Machine-learning estimates, not calculations

Within estimated r2SCAN+rVV10, NiAl(110) deposited on LiTaO3(11−20) (remark: this method failed a lab check: a work of adhesion's change between two substrates) is found to have a W_sep of 1 J m-2.
Within estimated r2SCAN+rVV10, Ag(001) deposited on WSi2(101) (remark: this method has passed no lab check, and failed one on pairs that react) is found to have a W_sep of 2.3 J m-2.
Within estimated r2SCAN+rVV10, cubic TiN(100) on orthorhombic CoGe2(111) is found to have a W_sep of 1.3 J m-2.
orthorhombic CaAg(001) on tetragonal AgIn5Se8(001) was studied in estimated r2SCAN+rVV10 (remark: this method failed a lab check: work of separation), where its W_sep equals 1.5 J m-2.
tetragonal PtS(112) on hexagonal MoTe2(0001) was studied in estimated r2SCAN+rVV10, where its W_sep equals 0.7 J m-2.
tetragonal BaSrTi2O6(100) [perovskite (110)] on hexagonal LiO(11-20) was studied in estimated r2SCAN+rVV10, where its W_sep equals 1.9 J m-2.
Within estimated r2SCAN+rVV10, rhombohedral Ni3Se2(10-11) on cubic InSb(100) (remark: this method failed a lab check: work of separation) is found to have a W_sep of 0.7 J m-2.
cubic SrMg(100) on tetragonal LaOF(101) was studied in estimated r2SCAN+rVV10 (remark: this method failed a lab check: work of separation), where its W_sep equals 0.8 J m-2.
Within estimated r2SCAN+rVV10, I4/mmm In(101) on Fm-3m KF(100) (remark: this method failed a lab check: work of separation) is found to have a W_sep of 0.3 J m-2.
MAX-phase Ti2GaN(0001) on trigonal SiTe2(10-10) was studied in estimated r2SCAN+rVV10, where its W_sep equals 3.3 J m-2.
orthorhombic CuTe(001) on rhombohedral RbTmS2(0001) was studied in estimated r2SCAN+rVV10 (remark: this method failed a lab check: work of separation), where its W_sep equals 0.3 J m-2.
Within estimated r2SCAN+rVV10, rhombohedral PtTe(0001) on hexagonal Ta2AlC(0001) is found to have a W_sep of 2.3 J m-2.
Within estimated r2SCAN+rVV10, B2 TbMg(100) on hexagonal Pr(0001) is found to have a W_sep of 1.9 J m-2.
Pm-3m CsPbCl3(100) on I4/mmm Th2N2Te(102) was studied in estimated r2SCAN+rVV10, where its W_sep equals 0.9 J m-2.
Within estimated r2SCAN+rVV10, AlB2-type ThNi2(10-10) on cubic K2PtCl6(110) (remark: this method failed a lab check: work of separation) is found to have a W_sep of 2.5 J m-2.
hexagonal Zr5Al3C(10-10) on cubic ZrRu(110) was studied in estimated r2SCAN+rVV10, where its W_sep equals 4.3 J m-2.
Within estimated r2SCAN+rVV10, rhombohedral InGaZnO4(11-20) on cubic PbS(111) is found to have a W_sep of 0.5 J m-2.
Within estimated r2SCAN+rVV10, cubic NbO(100) on cubic ZrRu(110) is found to have a W_sep of 3.8 J m-2.
Within estimated r2SCAN+rVV10, CsCl-type TbZn(110) on cubic NaBr(100) (remark: this method failed a lab check: work of separation) is found to have a W_sep of 0.5 J m-2.
Within estimated r2SCAN+rVV10, fluorite-type NiSi2(111) on orthorhombic MoO3(100) (remark: this method failed a lab check: work of separation) is found to have a W_sep of 1.4 J m-2.
anti-ThCr2Si2-type Gd2BiO2(001) on rhombohedral NaRhO2(10-14) was studied in estimated r2SCAN+rVV10 (remark: this method failed a lab check: work of separation), where its W_sep equals 2.8 J m-2.
cubic YIr2(100) on TaN(10-11) (P-62m) was studied in estimated r2SCAN+rVV10, where its W_sep equals 3.5 J m-2.
Within estimated r2SCAN+rVV10, orthorhombic YCuS2(001) on orthorhombic GeSe(100) is found to have a W_sep of 0.4 J m-2.
hexagonal WC(10-10) on monoclinic NbSb2(20-1) was studied in estimated r2SCAN+rVV10, where its W_sep equals 2 J m-2.
Within estimated r2SCAN+rVV10, monoclinic TaON(100) on cubic Y2Ti2O7(100) is found to have a W_sep of 1.9 J m-2.
Within estimated r2SCAN+rVV10, tetragonal MnIr(112) on antiperovskite Sr3BiN(110) (remark: this method failed a lab check: work of separation) is found to have a W_sep of 1.6 J m-2.
Within estimated r2SCAN+rVV10, hexagonal Hf2S(0001) on tetragonal Ta2B(101) is found to have a W_sep of 4.5 J m-2.
Within estimated r2SCAN+rVV10, AlB2-type YSi2(10-11) on δ-Ni2Si(100) is found to have a W_sep of 3 J m-2.
C15 YRh2(110) on monoclinic Ta2O5(100) was studied in estimated r2SCAN+rVV10 (remark: this method failed a lab check: work of separation), where its W_sep equals 2.1 J m-2.
cubic ErSb(100) on hexagonal AlN(10-10) was studied in estimated r2SCAN+rVV10 (remark: this method failed a lab check: work of separation), where its W_sep equals 1.2 J m-2.
Within estimated r2SCAN+rVV10, cubic HfN(100) on CsCl-type ThTe(111) is found to have a W_sep of 1.6 J m-2.
cubic LaRh2(100) on rhombohedral Bi2Te3(0001) was studied in estimated r2SCAN+rVV10 (remark: this method failed a lab check: work of separation), where its W_sep equals 2.1 J m-2.